According to ML-HSE06+D3, lanthanum(III) chloride (LaCl₃) [P6₃/mmc, no. 194] has a predicted VBM–CBM gap of 5.21 eV.
According to ML-hybrid DFT (HSE06), a N atom occupying an O lattice site in NbPmBa₂O₆ [Fm-3m, no. 225] (remark: further charges may be stable; 4f levels left out) has a transition level ε(0/+) measured from the VBM of 1.76 eV.